Surrogate-model predictions

* F$\bar{4}$3m CdSe(110) on a C2/m HgCdO$_2$(11$\bar{1}$) substrate: ML-predicted r2SCAN+rVV10 work of interfacial separation 0.55 J m⁻²
* P6$_3$/mmc Zr(10$\bar{1}$1) on a Fm$\bar{3}$m Co$_2$FeAl(110) substrate: ML-predicted r2SCAN+rVV10 work of interfacial separation 4.05 J m⁻²
* C2/m SrBi$_2$O$_4$(100) on a Fm$\bar{3}$m Cs$_2$SnCl$_6$(110) substrate: ML-predicted r2SCAN+rVV10 work of interfacial separation 0.18 J m⁻²
* Pm$\bar{3}$m NdB$_6$(111) on a Fm$\bar{3}$m LaS(100) substrate: ML-predicted r2SCAN+rVV10 work of interfacial separation 1.19 J m⁻²
* P$\bar{3}$m1 ZrTe$_2$(0001) on an I$\bar{4}$2d ZnSnP$_2$(110) substrate: ML-predicted r2SCAN+rVV10 (remark: this method failed a lab check: work of separation) work of interfacial separation 0.25 J m⁻²
* Fm$\bar{3}$m HfN(100) on a Pnma Ca$_3$SiO(001) substrate: ML-predicted r2SCAN+rVV10 (remark: this method failed a lab check: work of separation) work of interfacial separation 0.82 J m⁻²
* Cmcm ZrSi(010) on a Pnma Ca$_3$SiO(100) substrate: ML-predicted r2SCAN+rVV10 (remark: this method failed a lab check: work of separation) work of interfacial separation 1.13 J m⁻²
* Fm$\bar{3}$m NiSi$_2$(111) on a Pm$\bar{3}$m SrMg(111) substrate: ML-predicted r2SCAN+rVV10 work of interfacial separation 2.15 J m⁻²
* Pm-3m MgPd(111) on P63mc ZnS(0001)A [4H polytype]: ML-predicted r2SCAN+rVV10 (remark: this method failed a lab check: work of separation) work of interfacial separation 1.59 J m⁻²
* Pnma TiSi(110) on P63/mmc Pt2B(0001): ML-predicted r2SCAN+rVV10 work of interfacial separation 3.54 J m⁻²
* P6$_3$/mmc Ti$_2$AlC(0001) on a P$\bar{4}$3m Cu$_3$NbS$_4$(110) substrate: ML-predicted r2SCAN+rVV10 (remark: this method failed a lab check: work of separation) work of interfacial separation 2.57 J m⁻²
* P4/nmm TaMoN(001) on a Fmmm Cs$_2$P$_3$(001) substrate: ML-predicted r2SCAN+rVV10 (remark: this method failed a lab check: work of separation) work of interfacial separation 0.32 J m⁻²
* Fd$\bar{3}$m LiGa(111) on a P6$_3$/mcm Ti$_5$Si$_3$(0001) substrate: ML-predicted r2SCAN+rVV10 work of interfacial separation 2.59 J m⁻²
* Im$\bar{3}$m K(100) on a P$\bar{3}$m1 MgI$_2$(0001) substrate: ML-predicted r2SCAN+rVV10 (remark: this method failed a lab check: work of separation) work of interfacial separation 0.18 J m⁻²
* Fd$\bar{3}$m YIr$_2$(111) on a P4/nmm TmOI(001) substrate: ML-predicted r2SCAN+rVV10 (remark: this method failed a lab check: work of separation) work of interfacial separation 1 J m⁻²
* Im$\bar{3}$m K(100) on a R$\bar{3}$ CaSnO$_3$(10$\bar{1}$4) substrate: ML-predicted r2SCAN+rVV10 (remark: this method failed a lab check: work of separation) work of interfacial separation 0.86 J m⁻²
* P-6m2 TaN(10-11) on Pm-3m LuMg(100): ML-predicted r2SCAN+rVV10 work of interfacial separation 3.47 J m⁻²
* Pb(001) deposited on W$_2$C(111): ML-predicted r2SCAN+rVV10 (remark: this method has passed no lab check, and failed one on pairs that react) work of separation (WoS) 2.02 J m⁻²
* P6/mmm YSi$_2$(10$\bar{1}$0) on a F$\bar{4}$3m CdTe(100) substrate: ML-predicted r2SCAN+rVV10 (remark: this method failed a lab check: work of separation) work of interfacial separation 0.45 J m⁻²
* P6$_3$/mmc VP(10$\bar{1}$0) on a P4/nmm BaHCl(101) substrate: ML-predicted r2SCAN+rVV10 (remark: this method failed a lab check: work of separation) work of interfacial separation 0.49 J m⁻²
* Pt3Sn(111) on PdCoO2(01−12) (delafossite structure): ML-predicted r2SCAN+rVV10 (remark: this method has passed no lab check, and failed one on pairs that react) work of separation (WoS) 1.85 J m⁻²
* I4$_1$/amd YVO$_4$(100) on a P4$_2$/nmc HfO$_2$(101) substrate: ML-predicted r2SCAN+rVV10 work of interfacial separation 1.38 J m⁻²
* P-3m1 ZrS2(0001) on R-3c AlF3(0001): ML-predicted r2SCAN+rVV10 work of interfacial separation 0.15 J m⁻²
* I4/mmm MoSi2(110) on P4/mmm CoPt(001): ML-predicted r2SCAN+rVV10 work of interfacial separation 4.39 J m⁻²